Estimates from a network trained on simulations for real and hypothetical materials:

Crystal & Space group & Theory & Remark & Result \\
\hline
tetragonal Ca$_{2}$ZnN$_{2}$ (110) grown on orthorhombic LaYO$_{3}$ (100) & - & ML-r2SCAN+rVV10 & this method failed a lab check & W$_{sep}$ 1.19 J/m2 \\
intermetallic YScAg$_{4}$Tl$_{2}$ & #166 & ML-r2SCAN meta-GGA & - & B$_{0}$ 80 GPa \\
terbium tantalum germanide (Tb$_{2}$Ta$_{2}$Ge) & #63 & ML-r2SCAN+rVV10 & - & heat of formation -0.37 eV/atom \\
RbCuHfSe3 & Pnma & ML-HSE06 hybrid DFT & - & predicted bandgap energy 1.18 eV \\